Neural-network predictions for known or invented materials (not calculations).

CuPtAs (space group Pnma), (100) surface / ML-RPBE / RPBE ΔE_ads(*O): 1.5 eV
Pt3Sn(111)/single-layer antimonene contact / ML-r2SCAN+rVV10 / unrelaxed work of separation W_sep: 1.7 J m⁻²
Ra4Cr2SiHg6O16 (space group P2_1/c) / ML-r2SCAN+rVV10 / effective mass of a hole (m*h): 7 m₀
Sn(101)/single-layer PtSe2 contact / ML-r2SCAN+rVV10 with HSE06 band edges (remark: this method failed a lab check) / electron Schottky barrier: 0.7 eV
a-As0.59Te0.41 / ML-r2SCAN+D3 (remark: a learned potential made the glass) / estimated electronic band gap ignoring tail states: 1.1 eV
a-Hf0.36Al0.29Zr0.22Ta0.13O1.92 / ML-r2SCAN+rVV10 (remark: a learned potential made the glass) / formation energy relative to the pure elements: -3.5 eV/atom
BAs(001) covered by MoNi4 / ML-r2SCAN with HSE06 band edges (remark: this method failed a lab check) / electron Schottky barrier: 1.4 eV
BiCrO3 (space group P2_1/c) / ML-r2SCAN+U / shear modulus of elasticity: 74 GPa
TaSiH(11-22) (space group P-6m2) / ML-DFT (r2SCAN) / electron work function: 4.3 eV
a-Sn0.72Ge0.18Zn0.1O1.9 / ML-r2SCAN+rVV10 (remark: a learned potential made the glass) / E: 114 GPa
InAlAs2(001) covered by Ni3B / ML-DFT (r2SCAN) / interfacial energy: 1.1 J m⁻²
Ga4Sb6Pt15 (space group P-62m) / ML-DFT (r2SCAN) / shear modulus of elasticity: 37 GPa
junction between AlGaAs (Al content 37.5%) and AlP on a (001) AlP0.625Sb0.375 substrate / ML-HSE06 + SOC (remark: this method failed a lab check) / barrier height for electrons going from Al0.375Ga0.625As to AlP: -0.5 eV
P63/mmc La(0001) on Cmc21 Ag5SbS4(010) / ML-r2SCAN+rVV10 (remark: this method failed a lab check) / ideal work of separation: 2.8 J m⁻²
Cs4AuSn3 (space group I-4) / ML-DFT (r2SCAN) / estimated energy band gap: 0.6 eV
La5MnS4 (space group I4/m) / ML-DFT (PBEsol) / bulk modulus B: 76 GPa
K3CdCa2F9 (space group P-1) / ML-hybrid DFT (HSE06) / estimated energy band gap: 7.4 eV
CdZnGe2O6 (space group C2/c), (100) surface / ML-DFT (r2SCAN) / ionization potential: 6.7 eV
a-Ta0.67Ge0.25P0.06B0.02O2.355 / ML-r2SCAN with HSE06's shift (remark: a learned potential made the glass; this method failed a lab check) / estimated Tauc bandgap Eg: 4.9 eV
C2/m Ga2O3(100) on F-43m CdS(110) / ML-r2SCAN+rVV10 with HSE06 band edges / barrier height for holes going from Ga2O3 to CdS: -1.5 eV
Cr3Mo on amorphous HfO2 with 4.5 O/nm² between them / ML-DFT (r2SCAN) (remark: a learned potential made the glass) / unrelaxed work of separation: 3.0 J m⁻²
junction between InAlSb (In content 37.5%) and InPSb (Sb content 50%) on a (110) InAs0.8125Sb0.1875 substrate / ML-HSE06 + SOC (remark: this method failed a lab check) / barrier height for holes going from In0.375Al0.625Sb to InP0.5Sb0.5: 0.2 eV
Cu(110)/single-layer PdS2 contact / ML-r2SCAN+rVV10 with HSE06 band edges (remark: this method failed a lab check) / electron Schottky barrier: 0.6 eV
Zr9ScNbN10 (space group P63/mmc) / ML-r2SCAN, quasi-harmonic to first order / αV/3 at room temperature (r2SCAN): 6 ×10⁻⁶ K⁻¹